Estimates, from a fitted model

Typical value at room temperature, ML-estimated elastic stiffness constant C11 of CeCo4Ni12: 172 GPa

Typical value at room temperature, ML-estimated elastic stiffness constant C11 of NaSbS3: 48.9 GPa

Typical value at room temperature, ML-estimated elastic stiffness constant C11 of TlNiF3: 126 GPa